Surrogate-model predictions

Formula	System	Functional	Result
polar orthorhombic HfO2	Sr substituting for Hf paired with an extra, interstitial Ni atom	ML-predicted HSE06	pair binding energy at total charge -4 -0.02 eV
alpha-GaN	single Cl atom replacing N next to Ni substituting for Ga	ML-predicted HSE06	neutral complex dissociation energy 3.55 eV